# A fitted model's guesses for materials that may not exist (not calculations)

With ML-DFT-r2SCAN, we obtain for tetragonal Rh4ErAs2 in P42/mnm a phonon-limited resistivity at 300 K of 56 μΩ cm.